Estimates for ideal, clean interfaces

estimated r2SCAN+rVV10 gives P2$_1$/c As$_2$S$_3$(010) on R-3m Sb$_2$Te$_2$Se(0001) a work of separation of 0.26 J/m². estimated r2SCAN+rVV10 gives F-43m GaAs(110) on Pnma LaInO$_3$(100) a work of separation of 1.35 J/m². estimated r2SCAN+rVV10 gives I4$_1$md TaP(103) on P2/c InNbO$_4$(110) (remark: this method failed a lab check: work of separation) a work of separation of 1.09 J/m². estimated r2SCAN+rVV10 predicts that Fm-3m Yb(110) on P6/mmm LaZn$_5$(0001) has a work of separation of 2 J/m². estimated r2SCAN+rVV10 predicts that I41/amd Sn(100) on I-42d AgAlS2(103) (remark: this method failed a lab check: work of separation) has a work of separation of 0.63 J/m². estimated r2SCAN+rVV10 gives P6/mmm YSi$_2$(10-10) on R-3m SrUO$_4$(01-12) (remark: this method failed a lab check: work of separation) a work of separation of 1.19 J/m². estimated r2SCAN+rVV10 predicts that I4/mcm Zr$_2$Si(101) on P6$_3$/mmc TiSe(10-10) has a work of separation of 1.76 J/m². estimated r2SCAN+rVV10 predicts that Pm-3m PrB$_6$(111) on Fm-3m K$_2$SiF$_6$(111) (remark: this method failed a lab check: work of separation) has a work of separation of 0.42 J/m². estimated r2SCAN+rVV10 predicts that V(110) on TiAl-ended Ti3AlN(001) (antiperovskite structure) (remark: this method has passed no lab check, and failed one on pairs that react) has a work of separation of 3.72 J/m². estimated r2SCAN+rVV10 gives Pnnm CuSe$_2$(001) on Fm-3m TiN(100) a work of separation of 1.13 J/m². estimated r2SCAN+rVV10 gives R-3m RbDyO$_2$(0001) on P3$_1$21 Se(10-10) a work of separation of 0.5 J/m². estimated r2SCAN+rVV10 predicts that Fm-3m HfC(100) on Fd-3m MgSc$_2$S$_4$(100) (remark: this method failed a lab check: work of separation) has a work of separation of 0.85 J/m².